Machine-learning estimates, not calculations

crystal	theory	W_sep [J/m²]
tribarium silicate (001) (I4/mcm)/Gd3NbO7(010) (Cmcm) interface	ML-estimated r²SCAN+rVV10	1.69